Estimated by a model fitted to DFT

We ran estimated r²SCAN+rVV10 on CsN₃(112) (I4/mcm) with a FeGa₃(101) (P4₂/mnm) overlayer and found that its work of separation is 0.81 J/m^2.

When MoO₃(100) (Pnma) with a Zr₅Te₆(101̄0) (P3̄m1) overlayer is calculated with estimated r²SCAN+rVV10 (remark: this method failed a lab check: work of separation), the work of separation is 1.61 J/m^2.

When RhSi(100) (P2₁3) with a NiMnSb(100) (F4̄3m) overlayer is calculated with estimated r²SCAN+rVV10, the work of separation is 2.91 J/m^2.

When BaNb₂O₆(010) (C222₁) with a HfMo₂(110) (Fd3̄m) overlayer is calculated with estimated r²SCAN+rVV10 (remark: this method failed a lab check: work of separation), the work of separation is 2.27 J/m^2.